Q: What does an ML model of a dielectric-dependent hybrid with spin–orbit coupling give for YAl₀.₂₅In₀.₇₅O₃/Sr₀.₅Pb₀.₅HfO₃, strained to SrZr₀.₇₅Ti₀.₂₅O₃ (001) (remark: this method failed a lab check)?
A: The CBM of the second layer relative to the first layer is -0.48 eV.